# Neural-network predictions for real and hypothetical materials (not first-principles results)

When the InAlN (In fraction 0.375)–MgZnO (Mg fraction 0.1875) heterointerface grown on ZnO(101̄0) is calculated with ML-HSE06 with spin–orbit coupling, the estimated band gap Eg of In₀.₃₇₅Al₀.₆₂₅N is 2.78 eV.